Surrogate-model predictions

## HfO2 (Pca2_1), N dopant on an O site paired with Na in an interstitial position (N_{O}–Na_{i})
ML-predicted HSE06 hybrid DFT results
remark: shallow levels aren't counted
transition level (6+/4+) above E_v: 0.99 eV

## SiC (P63mc), Cd migration by the interstitial mechanism, 4H, charge +2
ML-HSE06 hybrid DFT results
migration barrier: 1.44 eV